Estimates, from a fitted model

For each compound: ML-estimated bulk modulus [GPa]; ML-estimated thermal conductivity [W/(m K)]
Ba$_{2}$InOsO$_{6}$, 150, 3.1
Sc$_{3}$Sb$_{2}$, 78, 3.4
CaIrSi$_{4}$, 120, 11
ReZn$_{2}$, 160, 23
TiSO$_{4}$, 34, 2.6
Y$_{2}$AlCo$_{9}$, 130, 13
NdLaO$_{4}$, 140, 2.6
Sc$_{0.49}$Zr$_{0.51}$F$_{3.5}$, 61, 4.7
Ti$_{3}$GaInN, 150, 6.3
BaTiH$_{6}$, 38, 3.3
Ta$_{0.34}$W$_{0.66}$B, 340, 42
Bi0.9As0.1, 35, 7.0
Mg₁₀CeRu₂, 59, 5.3
TeCl$_{6}$, 7.6, 1.1
ZnBrF, 32, 1.9
CrTeO₄, 120, 6.4
Fd-3m LaV2, 71, 7.6
Ba$_{0.92}$Co$_{4}$Sn$_{6.6}$Sb$_{5.4}$, 90, 4.2
Er$_{2}$Ge$_{4}$N$_{6}$C, 120, 4.8
As$_{4}$ClH$_{4}$NO$_{6}$, 25, 1.4
Hf$_{3}$TaZn$_{8}$, 120, 22
Na$_{0.85}$Ag$_{0.15}$F, 51, 2.5
InTeCl, 21, 1.1
Ba$_{0.42}$Ni$_{4}$Sb$_{10.5}$Sn$_{1.5}$, 80, 12
ScH3, 90, 12
CrRhNi, 200, 29
LiB$_{3}$H$_{10.95}$NF$_{0.05}$, 12, 2.3
MoVN$_{2}$, 330, 30
monoclinic BAgW$_{2}$O$_{8}$ (C2/m), 90, 1.8
EuPd$_{2.3}$Zn$_{0.7}$B$_{0.48}$, 110, 18
Ir0.68Re0.32, 360, 61
HoRu₄P₁₂, 180, 6.5